Estimates from a network trained on simulations for real and hypothetical materials:

| compound | space group | case | functional | remark | result |
|---|---|---|---|---|---|
| rhombohedral K2Mn2VO4(AsO4) | #146 | - | ML-r2SCAN+U and HSE06 | - | total (electronic + ionic) dielectric constant 8.0 |
| hexagonal Mg3FeInN4 | #186 | In_i migration, ion charge: 2, path: the easiest | ML-r2SCAN on a learned potential's paths | - | migration barrier 0.68 eV |
| amorphous In50Si31Zr19 oxide | - | - | ML-r2SCAN with HSE06's shift | a learned potential made the glass; this method failed a lab check | predicted Tauc bandgap Eg 3.79 eV |
| Y/ZnO(000-1) metal-semiconductor junction | - | - | ML-r²SCAN | - | interfacial energy γ -7.10 J/m² |
| ZnSe/HgxMg1−xS (x = 0.125) (substrate: Ge(001)) | - | - | ML-HSE06 with spin–orbit coupling | this method failed a lab check | valence band discontinuity ΔEv (positive if higher in ZnSe) 1.19 eV |
| AlGaAs2(100) [zincblende (110)] deposited on GaP(110), lattice match 2 | - | - | ML-r2SCAN+rVV10 | this method failed a lab check | interface separation energy 2.00 J/m² |
| monoclinic Ba2GeSe2S2 | #11 | - | ML-HSE | - | optical permittivity ε_opt 4.90 |
| monoclinic Li3Bi2ScS6 | #12 | - | ML-r2SCAN+rVV10 | - | average electron effective mass 0.71 m₀ |